Values estimated by a neural network for real and hypothetical materials.

hexagonal AgGaY in P-6m2
functional: ML-r²SCAN
Drude plasma frequency: 4.68 eV

monoclinic Eu$_3$Ga$_4$Ge$_6$ in C2/m
functional: ML-r²SCAN
Drude plasma frequency: 1.55 eV

tetragonal Eu$_4$PuS$_8$Sn in P4/mmm
functional: ML-r2SCAN+rVV10
Drude plasma frequency: 0.94 eV

monoclinic S$_2$ScSe$_6$ in C2/m
functional: ML-r2SCAN+rVV10, from the Fermi surface
average plasma frequency: 1.87 eV

orthorhombic Au$_4$GaPt$_2$ in Cmmm
functional: ML-r²SCAN
Drude plasma frequency: 5.96 eV

hexagonal AsAu$_{19}$Ca$_3$Ga$_4$Pt$_2$ in P-6m2
functional: ML-r²SCAN
Drude plasma frequency: 4.30 eV

orthorhombic Ag$_2$Al$_2$In in Cmcm
functional: ML-r²SCAN
Drude plasma frequency: 6.61 eV

orthorhombic Be$_2$Nb$_3$Si$_2$ in Immm
functional: ML-r²SCAN
Drude plasma frequency: 3.89 eV

Ac2VIrPt2 in I4/mmm
functional: ML-r²SCAN
Drude plasma frequency: 2.85 eV

trigonal Ga$_7$Nb$_{48}$PtTa$_8$ in P3m1
functional: ML-r²SCAN
Drude plasma frequency: 2.93 eV

cubic Fe$_2$MoTi in Fm-3m
functional: ML-r²SCAN
Drude plasma frequency: 4.63 eV

tetragonal Au$_2$BaZn$_6$ in P4/mmm
functional: ML-r²SCAN
Drude plasma frequency: 6.01 eV

hexagonal EuHf$_3$ in P6$_3$/mmc
functional: ML-r²SCAN
Drude plasma frequency: 2.57 eV

tetragonal Mg$_3$PdY$_4$ in P4/mmm
functional: ML-r²SCAN
Drude plasma frequency: 3.26 eV

Nb8GaGe7As8 in P-4m2
functional: ML-r²SCAN
Drude plasma frequency: 2.34 eV

orthorhombic CrPt$_2$Sb in Pmmn
functional: ML-r²SCAN
Drude plasma frequency: 3.74 eV

rhombohedral SrTe$_4$Y$_3$ in R-3m
functional: ML-r2SCAN+rVV10
Drude plasma frequency: 3.78 eV

tetragonal Ag$_3$Ba$_2$CaSb$_4$ in P-4m2
functional: ML-r2SCAN+rVV10
Drude plasma frequency: 3.87 eV

TiNbN2 in R-3m
functional: ML-r²SCAN
intraband plasma energy at the r2SCAN level: 8.09 eV

monoclinic BaFe$_2$IrO$_8$ in C2/m
functional: ML-r2SCAN+U
Drude plasma frequency: 0.62 eV

cubic Cr$_{15}$Ga$_4$Nb$_2$Sc$_6$Si$_8$Ta$_5$ in Fm-3m
functional: ML-r²SCAN
Drude plasma frequency: 1.48 eV

monoclinic GaSe$_2$Si$_6$Te$_3$ in C2/m
functional: ML-r2SCAN+rVV10
Drude plasma frequency: 2.18 eV

tetragonal Ir$_2$Pt$_9$Ti in P4/mmm
functional: ML-r²SCAN
Drude plasma frequency: 4.40 eV

monoclinic B$_4$Mo$_2$TaV in Pm
functional: ML-r²SCAN
Drude plasma frequency: 5.25 eV